These calculated values have been blurred a little, so none is exact.

As for a defect pair of Sr at the La position and N at the O position in rhombohedral lanthanum aluminium oxide, the binding energy (positive if they attract) (between neutral defects) with approximate HSE06 comes out at 1.39 eV.
[approximate r2SCAN] The upper bound on the migration barrier (in all three dimensions) for Ni-vacancy-assisted migration of Ni-site Ga in orthorhombic nickel monosilicide is 2.36 eV.
For the PdBi2–1L SnO interface, the approximate r2SCAN+rVV10 unrelaxed work of separation is about 0.6 J/m².
Method: approximate r2SCAN; property: lowest energy found relative to the nearest pair (charge +1, 4.0 Å apart); structure: Al on Sc's site next to F on O's site in cubic Sc2O3 (Ia-3); value: 0.28 eV.
Approximate HSE06 | a defect pair of a La monovacancy and Ge at the La position in hexagonal lanthanum sesquioxide (P-3m1) (remark: the host may rearrange around Ge_La–v_La(0); Ge_La–v_La can rearrange into a lower defect; the host may rearrange around v_La(0)) | binding energy (positive if they attract) (between neutral defects) | about 3.17 eV
This section concerns Pm-3m TiRe(100) on I4/mmm La2O2Te(101) (remark: this method failed a lab check: a barrier's change between two metals on one substrate), whose electron barrier in approximate r2SCAN+rVV10 with HSE06 band edges is 1.18 eV.
At the approximate r2SCAN+rVV10 with HSE06 band edges level, the electron barrier from the lower sheet into the upper for WS2 on PtTe2 is about 0.6 eV.
At the approximate r2SCAN level, the metastable transition level above valence band (-3/-4) for an oxygen divacancy in corundum (aluminum(III) oxide) (remark: v_O–v_O(-4) may not be converged; the host may rearrange around v_O–v_O(-4)) is about 7.06 eV.
Entry for a defect pair of the Cu interstitial and Mg at the Hf position in monoclinic hafnium(IV) oxide (P21/c): approximate HSE06 binding energy (positive if they attract) (Fermi level at the conduction band's bottom) = 0.11 eV.
Note that the approximate HSE06 partition energy (inside In0.25Ga0.75N less inside GaN) for the Sb-on-N substitutional defect at the interface of In0.25Ga0.75N on (0001)-oriented GaN (sheet concentration of 2.85×10¹⁴ atoms/cm²) is about -0.47 eV.
Approximate HSE06 | a defect pair of C at the Si position and As at the Si position in zinc-blende SiGe (ordered alloy) (remark: C_Si(0) can rearrange into a lower defect) | binding energy (positive if they attract) (between neutral defects) | 0.52 eV
Approximate HSE06 transition level below conduction band (+1/-1) for a defect pair of an O monovacancy and Y at the Sn position in romarchite (tin(II) oxide) (remark: Y_Sn–v_O(+1) has rearranged away from the named sites; Y_Sn–v_O(-1) has rearranged away from the named sites; at or just beyond a band edge in HSE06): -0.3 eV.
[approximate r2SCAN] The energy relative to the main interface site (in place of Ge, in the second atomic layer of Si0.5Ge0.5) for Se in place of Ge or Si at the interface of Si0.5Ge0.5 on Si(110) (1.19×10¹⁴ per cm²) (remark: the alloy is an ordered stand-in) is 0.04 eV.
